1. tetragonal Pa3Ta16SiNi14B12 (P-4m2): ML-DFT (r2SCAN) zero-point energy 49.2 meV per atom
2. orthorhombic SrGeS2 (Pmc21): ML-DFT (r2SCAN) F_vib(50 K) 31.1 meV per atom